ML-r2SCAN gives Be$_7$W (I4/mmm) an interband ε$_2$ at 0.75 eV of 35.3.